# Approximate values from a learned model for possibly hypothetical materials (not simulated directly)

With ML-HSE06 hybrid DFT, we obtain for C11H9AuBr3N (P-1) an estimated band gap of 2.29 eV. Calculations on Sn1 Sr2 Zn5 (Cmcm) with ML-r2SCAN meta-GGA yield an estimated band gap of 0.00 eV.